Learned estimates of DFT results

Within ML-r2SCAN, Mg4Sr2Ga (R-3m) is found to have a transverse sound speed of 2.40 km/s. Sr2Cr2SnTe2O14 (C2) was studied in ML-r2SCAN, where its transverse sound speed equals 3.01 km/s. Ca15Si8Sn2Ge4Au3 (P-42m) was studied in ML-r2SCAN, where its transverse sound speed equals 2.87 km/s. Within ML-r2SCAN, MgSnRh2 (P4/mmm) is found to have a transverse sound speed of 2.80 km/s. Ba2MnF6 (P-3m1) was studied in ML-r2SCAN+U, where its transverse sound speed equals 2.38 km/s. Cr2Co (Fd-3m) was studied in ML-r2SCAN, where its transverse sound speed equals 3.67 km/s. MgCoGaAl (Pmmm) was studied in ML-r2SCAN, where its transverse sound speed equals 3.56 km/s. K3OBr (P6_3/mmc) was studied in ML-r2SCAN+rVV10, where its transverse sound speed equals 2.03 km/s. Within ML-r2SCAN, TiTaGe (P-62m) is found to have a transverse sound speed of 2.96 km/s. Within ML-r2SCAN, CaHf(TeO4)3 (R3c) is found to have a transverse sound speed of 3.34 km/s. Er2Co2Sn (Immm) was studied in ML-r2SCAN, where its transverse sound speed equals 2.11 km/s. Within ML-r2SCAN+U, CaNb2O(AsO4)2 (Pnma) is found to have a transverse sound speed of 2.95 km/s. LiGe3AsTe5 (Cm) was studied in ML-r2SCAN+rVV10, where its transverse sound speed equals 1.81 km/s. Within ML-r2SCAN, CrHfRh4Mg2 (P4/mmm) is found to have a transverse sound speed of 2.83 km/s. Ru2OSe2 (C2/m) was studied in ML-r2SCAN+rVV10, where its transverse sound speed equals 2.32 km/s. YNb3(NO4)6 (R3) was studied in ML-r2SCAN, where its transverse sound speed equals 2.23 km/s. Mn4CoGe (Cmmm) was studied in ML-r2SCAN, where its transverse sound speed equals 2.89 km/s. Al7O3N5 (R3m) was studied in ML-r2SCAN, where its transverse sound speed equals 5.85 km/s. La2CoAg (P2_1/m) was studied in ML-r2SCAN, where its transverse sound speed equals 1.38 km/s. Within ML-r2SCAN, Ti5Ag2GeSbP4 (C2/m) is found to have a transverse sound speed of 2.99 km/s. Within ML-r2SCAN+U, BaPoO3 (Imma) is found to have a transverse sound speed of 2.34 km/s. MgZrSiAl (Pmmm) was studied in ML-r2SCAN, where its transverse sound speed equals 4.15 km/s. Within ML-r2SCAN+U, Er2Mn4Sb2S2O13 (Cmm2) is found to have a transverse sound speed of 2.70 km/s. Within ML-r2SCAN, Na9LaYHg6Pt2 (I4/mmm) is found to have a transverse sound speed of 1.39 km/s. Within ML-r2SCAN, PtCd4 (Im-3m) is found to have a transverse sound speed of 2.03 km/s. Within ML-r2SCAN, Y2Mg2NiSn5Pd6 (P-4m2) is found to have a transverse sound speed of 1.77 km/s. Within ML-r2SCAN, Ti2TeFeSb2 (I-42d) is found to have a transverse sound speed of 2.78 km/s. Within ML-r2SCAN, SrCu4P2 (P4_2/mnm) is found to have a transverse sound speed of 2.91 km/s. Within ML-r2SCAN, Mg3ZnNi6N2 (R3) is found to have a transverse sound speed of 3.13 km/s. CsNaNdSbO5 (P4/m) was studied in ML-r2SCAN, where its transverse sound speed equals 2.56 km/s. CaCrCo3 (P6_3/mmc) was studied in ML-r2SCAN, where its transverse sound speed equals 2.57 km/s. Er3NiAlS7 (P6_3) was studied in ML-r2SCAN, where its transverse sound speed equals 2.68 km/s.